Estimates from a network trained on simulations for real and hypothetical materials

tetragonal TbMgCa intermetallic (space group I4/mmm) | ML-r2SCAN | reflectance (633 nm): 58.6 %
ScRhPdGa (space group F-43m) | ML-r2SCAN (remark: probably metallic, and in good metals electrons carry most of the heat) | minimum lattice thermal conductivity: 0.700 W/(m K)
RuTa3S6 (space group P6322) | ML-r2SCAN | Poisson ratio: 0.208
monoclinic copper platinum sulfide CuPt2S4 (space group P2/m), phosphorus substituting for sulfur (PS), in the growth that favours it most | ML-r2SCAN with HSE06 band edges (remark: further charges may be stable) | formation energy with Fermi level at valence band top (charge +1): 1.70 eV
bcc Na(100)/cubic SiC2N4(100) stack, lattice match 2 | ML-r2SCAN+rVV10 | interface dipole: -2.77 eV
trigonal Ag2F(10-10)/tetragonal Ga2AsP(112) [zincblende (110)] stack | ML-r2SCAN+rVV10 | shortest distance across: 1.86 Å
monoclinic Zr15Ti8V3Hg4 intermetallic (space group P2/c) | ML-r2SCAN | reflectance (450 nm): 53.0 %
rhombohedral BrF6Fr (space group R-3) | ML-r2SCAN shifted to the HSE06 gap | birefringence at 589 nm: 0.0090